Surrogate-model predictions for possibly hypothetical materials.

We ran ML-r2SCAN+U on HfLuO₃ in Pnma (at 300 kelvin) and found that its monoisotopic lattice thermal conductivity is 2.84 W/m·K.
When Mg₃O₄Zn in C2/m (at 300 kelvin) is calculated with ML-DFT-r2SCAN, the monoisotopic lattice thermal conductivity is 15.7 W/m·K.